ML estimates for known or invented materials:

At the ML-DFT (r2SCAN) level, VMo3 [Fm-3m] shows a modulus of elasticity in shear of 109 GPa. According to ML-r²SCAN+rVV10, C6H4F8N2P4 [P-1] has a modulus of elasticity in shear of 7 GPa.